- B₃O₃₀Rh₃Sb₄Sr₁₂ in #65: ML-r²SCAN shifted to the HSE06 gap direct absorption coefficient at 589 nm 0 per μm